# A fitted model's guesses for materials that may not exist (not first-principles results)

According to ML-r2SCAN+rVV10 and r2SCAN, ordered Sr0.5Ca0.5Se (R-3m) has an electron polaron binding of 46 meV.

At the ML-r2SCAN+rVV10 and r2SCAN level, Zr2HfS6 (P-3m1) shows an electron polaron binding of 57 meV.

At the ML-DFT (r2SCAN) level, Zn2Ge2Sb2AsP (P21/c) shows an electron polaron binding of 1 meV.

At the ML-DFT (r2SCAN) level, Ra2SrWO6 (R-3) shows an electron polaron binding of 190 meV.